Predictions of a model fitted to DFT for known or invented materials (not first-principles results)

| Crystal | Symmetry | Functional | Linear birefringence |
|---|---|---|---|
| La₂SiO₄(CN₂) | P-1, #2 | ML-hybrid DFT (HSE06) | 0.224 |
| NaAlCd₂S₂O₂ | P-1, #2 | ML-r2SCAN, of the electrons alone, at long wavelengths | 0.158 |
| KAsO₂NH | R-3, #148 | ML-hybrid DFT (HSE06) | 0.034 |
| CdRu₂O₄ | P4₂/mbc, #135 | ML-r2SCAN+U and HSE06 | 0.136 |
| Pb₃La₂O₉ | R-3m, #166 | ML-r2SCANh, of the electrons alone, at long wavelengths | 0.033 |
| CuCrP2Se6 | C2 | ML-hybrid DFT (HSE06) | 0.942 |
| RaCa₂Zn₉O₁₂ | Cmmm, #65 | ML-DFT (r2SCAN) | 0.018 |
| Pb₃Ga₃Ge₂PO₁₄ | P321, #150 | ML-hybrid DFT (HSE06) | 0.020 |
| Rb2Al2Ge3O10 | Fdd2 | ML-hybrid DFT (HSE06) | 0.016 |
| Hf₃VIn₉O₂₂ | P2₁/c, #14 | ML-hybrid DFT (HSE06) | 0.076 |
| BaCaTi₂N₄ | I23, #197 | ML-DFT (r2SCAN) | 0.020 |
| Ho₈Cr₇O₂₈(SO₄) | P2, #3 | ML-r2SCAN+U and HSE06 | 0.076 |